- KGdO2 (R-3m): ML-r2SCAN electron-polaron binding energy Eb 189 meV
- LuAlCO (R-3m): ML-r2SCAN electron-polaron binding energy Eb 67 meV
- Cs2Cd2Te3 (P321): ML-r²SCAN+rVV10 and r²SCAN electron-polaron binding energy Eb 14 meV
- SrAg2TiS4 (I222): ML-r2SCAN electron-polaron binding energy Eb 40 meV
- RbSb (P21/c): ML-r²SCAN+rVV10 and r²SCAN electron-polaron binding energy Eb 11 meV
- YAgHfS4 (Imma): ML-r2SCAN electron-polaron binding energy Eb 39 meV
- Ba2GeTe2S2 (P2_1/m): ML-r²SCAN+rVV10 and r²SCAN electron-polaron binding energy Eb 31 meV
- TiP2Se6 (R3): ML-r²SCAN+rVV10 and r²SCAN electron-polaron binding energy Eb 42 meV
- Na2SnO2 (P2_12_12_1): ML-r2SCAN electron-polaron binding energy Eb 136 meV
- Pr3SbSe3 (C2): ML-r²SCAN+rVV10 and r²SCAN electron-polaron binding energy Eb 15 meV
- LiCa4Si4N8F (P4nc): ML-r2SCAN electron-polaron binding energy Eb 147 meV
- Ca2Mg2P2O (I4/mmm): ML-r2SCAN electron-polaron binding energy Eb 42 meV
- BaZn(PdO3)F (P-6): ML-r2SCAN electron-polaron binding energy Eb 135 meV
- Y3Al3Sb4O15 (P2_1/c): ML-r2SCAN electron-polaron binding energy Eb 176 meV
- K4Rb6Zn15O20 (P4/ncc): ML-r2SCAN electron-polaron binding energy Eb 95 meV
- LaMgInSe3 (Cmcm): ML-r2SCAN electron-polaron binding energy Eb 55 meV